ML estimates.

We ran ML-r2SCAN+rVV10 on Al<sub>2</sub>GeO<sub>5</sub> [#9] and found that its shear modulus G is 138 GPa.
When V<sub>2</sub>IrPd [#123] is calculated with ML-r2SCAN, the shear modulus G is 115 GPa.
We ran ML-r2SCAN+rVV10 on amorphous Sb<sub>18</sub>As<sub>28</sub>Se<sub>40</sub>Te<sub>14</sub> (remark: a learned potential made the glass) and found that its dens. is 5.03 g/cc.
When a bromine substitutional on tellurium (Br<sub>Te</sub>) in Cs<sub>3</sub>La<sub>2</sub>CeTe<sub>6</sub> [#12] (optimal growth conditions for forming the defect) is calculated with ML-r2SCAN+rVV10 with HSE06 band edges (remark: further charges may be stable), the formation energy (E<sub>F</sub> = E<sub>g</sub>/2) is 0.04 eV.
When amorphous Si<sub>16</sub>Se<sub>43</sub>Te<sub>41</sub> is calculated with ML-r2SCAN+rVV10 (remark: a learned potential made the glass), the dens. is 4.51 g/cc.
We ran ML-r2SCAN+rVV10 on one germanium and one tellurium atom with their lattice sites swapped in Ga<sub>2</sub>GeTe [#122] (charge: 0) and found that its total energy change on exchanging the positions of two nearby atoms is 0.67 eV.
When YGeO<sub>2</sub>(AsO<sub>4</sub>) [#11] is calculated with ML-r2SCAN+rVV10, the formation energy per atom is -2.33 eV/atom.
We ran ML-HSE06 + spin-orbit coupling on the junction between ZnCdSe (Zn fraction 0.0625) and InGaAs (In fraction 0.75) grown on GaSb(001) (remark: this method failed a lab check) and found that its valence-band offset (Zn<sub>0.0625</sub>Cd<sub>0.9375</sub>Se minus In<sub>0.75</sub>Ga<sub>0.25</sub>As) is -0.84 eV.